# Learned estimates of DFT results for real and hypothetical materials (not calculations)

Compound & Functional & Remark & Threshold voltage shift ΔV$_{th}$ [V] \\
\hline
amorphous SiO$_{2}$/HfO$_{2}$ with a dipole layer of Au oxide & ML-r2SCAN meta-GGA & a learned potential made the glass; this method failed a lab check; the HfO2 is largely crystalline & -0.607 \\